# Values estimated by a neural network for materials that may not exist (not first-principles results)

an ML model of a dielectric-dependent hybrid with spin–orbit coupling gives the junction between BiYO₃ and BaZrO₃, (001) orientation, at the in-plane lattice constant of LaInO₃ (remark: this method failed a lab check) a ΔEc (second layer relative to the first layer) of 0.41 eV.
an ML model of a dielectric-dependent hybrid with spin–orbit coupling gives β-Al1.5Ga0.5O3/β-AlIn0.25Ga0.75O3 on β-Al0.5Ga1.5O3(010) (remark: this method failed a lab check) a ΔEc (second layer relative to the first layer) of -0.93 eV.
an ML model of a dielectric-dependent hybrid with spin–orbit coupling predicts that β-AlGaO3/β-AlIn0.5Ga0.5O3 on β-Al0.25Ga1.75O3(010) (remark: this method failed a lab check) has a ΔEc (second layer relative to the first layer) of -1.12 eV.
an ML model of a dielectric-dependent hybrid with spin–orbit coupling gives the junction between K₀.₅Ag₀.₅SbO₃ and LaAl₀.₅Sc₀.₅O₃, (001) orientation, at the in-plane lattice constant of SrTiO₃ (remark: this method failed a lab check) a ΔEc (second layer relative to the first layer) of 3.95 eV.
an ML model of a dielectric-dependent hybrid with spin–orbit coupling gives β-AlIn0.25Ga0.75O3/β-AlIn0.5Ga0.5O3 on β-Al0.75In0.5Ga0.75O3(010) (remark: this method failed a lab check) a ΔEc (second layer relative to the first layer) of -0.51 eV.
an ML model of a dielectric-dependent hybrid with spin–orbit coupling gives LaScO3/SrTi0.75Ge0.25O3 on Ba0.5Pb0.5Zr0.5Ti0.5O3(001) (remark: this method failed a lab check) a ΔEc (second layer relative to the first layer) of -2.46 eV.
an ML model of a dielectric-dependent hybrid with spin–orbit coupling gives the junction between SrZr₀.₅Hf₀.₅O₃ and CaGeO₃, (001) orientation, at the in-plane lattice constant of BiAlO₃ (remark: this method failed a lab check) a ΔEc (second layer relative to the first layer) of -1.85 eV.
an ML model of a dielectric-dependent hybrid with spin–orbit coupling gives the junction between SrZr₀.₇₅Hf₀.₂₅O₃ and Ba₀.₅Ca₀.₅ZrO₃, (001) orientation, at the in-plane lattice constant of NdScO₃ (remark: this method failed a lab check) a ΔEc (second layer relative to the first layer) of -0.44 eV.